Properties predicted by machine learning for known or invented materials (not simulated directly)

[ML-r²SCAN+rVV10 with HSE06 band edges] Cmce Ba2PdF6(100) on P4/nmm PrOCl(001) (remark: 4f levels left out): valence offset (film less substrate) = -0.59 eV
[ML-r²SCAN+rVV10 with HSE06 band edges] monoclinic InGa₃N₄ (010) [wurtzite (11-20)] on a trigonal Mg₃Nb₆O₁₁ (0001) substrate: valence offset (film less substrate) = -1.58 eV
[ML-r²SCAN+rVV10 with HSE06 band edges] Fm-3m BaS(100) on I-42m Cu2CdSnTe4(001): valence offset (film less substrate) = -1.34 eV
[ML-r²SCAN+rVV10 with HSE06 band edges] tetragonal ZnGeAs₂ (101) on a cubic SrF₂ (110) substrate: valence offset (film less substrate) = 4.91 eV
[ML-r²SCAN+rVV10 with HSE06 band edges] hexagonal SrP (101̄0) on an α-Ge₃N₄ (101̄0) substrate: valence offset (film less substrate) = 1.80 eV
[ML-r²SCAN+rVV10 with HSE06 band edges] cubic LiCl (100) on a foordite SnNb₂O₆ (100) substrate: valence offset (film less substrate) = -1.96 eV
[ML-r²SCAN+rVV10 with HSE06 band edges] orthorhombic GeS (100) on a cubic GeTe (111) substrate: valence offset (film less substrate) = -0.93 eV
[ML-r²SCAN+rVV10 with HSE06 band edges] R-3m Sr3P2O8(01-12) on P42/nmc ZrO2(001), fit 2: valence offset (film less substrate) = 0.25 eV
[ML-r²SCAN+rVV10 with HSE06 band edges] cubic MgSe (100) on a cubic GaAs (111)B substrate, lattice match 2: valence offset (film less substrate) = -1.32 eV
[ML-r²SCAN+rVV10 with HSE06 band edges] tetragonal CuInSe₂ (110) on a rhombohedral Al₂O₃ (0001) substrate: valence offset (film less substrate) = 2.72 eV
[ML-r²SCAN+rVV10 with HSE06 band edges] orthorhombic Sr₂SnS₄ (010) on an anti-bixbyite Mg₃P₂ (100) substrate: valence offset (film less substrate) = -1.21 eV
[ML-r²SCAN+rVV10 with HSE06 band edges] Fm-3m KBr(100) on R-3m Sb2Te3(0001): valence offset (film less substrate) = -1.96 eV
[ML-r²SCAN+rVV10 with HSE06 band edges] Fm-3m CaF2(111) on P-3m1 BaMg2As2(0001): valence offset (film less substrate) = -6.27 eV
[ML-r²SCAN+rVV10 with HSE06 band edges] antifluorite K₂S (111) on a SiC (100) [F4̄3m] substrate: valence offset (film less substrate) = -0.54 eV
[ML-r²SCAN+rVV10 with HSE06 band edges] orthorhombic Sr₃Sn₂O₇ (100) on an orthorhombic MoO₃ (100) substrate: valence offset (film less substrate) = 2.02 eV
[ML-r²SCAN+rVV10 with HSE06 band edges] cubic KMgF₃ (100) on a tetragonal AgGaS₂ (101) substrate: valence offset (film less substrate) = -3.94 eV
[ML-r²SCAN+rVV10 with HSE06 band edges] orthorhombic K₂PtS₂ (011) on a hexagonal BN (0001) substrate: valence offset (film less substrate) = 3.12 eV
[ML-r²SCAN+rVV10 with HSE06 band edges] P-3m1 La2O3(0001) on R-3 CaPdF6(01-12): valence offset (film less substrate) = 2.77 eV
[ML-r²SCAN+rVV10 with HSE06 band edges] hexagonal GaN (101̄0) on a hexagonal BN (0001) substrate: valence offset (film less substrate) = 0.14 eV
[ML-r²SCAN+rVV10 with HSE06 band edges] Pm-3m Ca3BiN(110) on Fm-3m Li2S(110): valence offset (film less substrate) = 3.44 eV
[ML-r²SCAN+rVV10 with HSE06 band edges] Cmc21 K2S3(100) on R-3m YOF(0001): valence offset (film less substrate) = 2.35 eV
[ML-r²SCAN+rVV10 with HSE06 band edges] orthorhombic Ba₂PdF₆ (100) on a rhombohedral CuAlO₂ (011̄2) substrate: valence offset (film less substrate) = -2.15 eV
[ML-r²SCAN+rVV10 with HSE06 band edges] tetragonal BaS₃ (001) on a trigonal Te (101̄0) substrate: valence offset (film less substrate) = -1.63 eV
[ML-r²SCAN+rVV10 with HSE06 band edges] Pmc21 AlInN2(010) [wurtzite (10-10)] on Pna21 CdP2(100), fit 2: valence offset (film less substrate) = -0.95 eV
[ML-r²SCAN+rVV10 with HSE06 band edges] chalcopyrite-type CuPN₂ (110) on a wurtz-stannite AgCd₂GaS₄ (010) substrate: valence offset (film less substrate) = 0.26 eV
[ML-r²SCAN+rVV10 with HSE06 band edges] hexagonal MoTe₂ (0001) on an orthorhombic BaTiO₃ (100) substrate: valence offset (film less substrate) = 1.99 eV
[ML-r²SCAN+rVV10 with HSE06 band edges] pyrite-type RuSe₂ (100) on a cubic CdTe (110) substrate: valence offset (film less substrate) = -0.27 eV
[ML-r²SCAN+rVV10 with HSE06 band edges] tetragonal Ba₃In₂O₆ (001) on a tetragonal YPO₄ (100) substrate: valence offset (film less substrate) = 1.61 eV
[ML-r²SCAN+rVV10 with HSE06 band edges] hexagonal ZnO (112̄0) on an orthorhombic InGaN₂ (010) [wurtzite (10-10)] substrate: valence offset (film less substrate) = -0.91 eV
[ML-r²SCAN+rVV10 with HSE06 band edges] I41/amd LuPO4(100) on R-3m KHoS2(0001) (remark: 4f levels left out): valence offset (film less substrate) = -6.31 eV
[ML-r²SCAN+rVV10 with HSE06 band edges] rhombohedral IrF₃ (101̄4) on a cubic ZrO₂ (111) substrate, lattice match 2: valence offset (film less substrate) = 1.63 eV
[ML-r²SCAN+rVV10 with HSE06 band edges] monoclinic XeF₃ (111̄) on a tetragonal ZrO₂ (001) substrate: valence offset (film less substrate) = -0.35 eV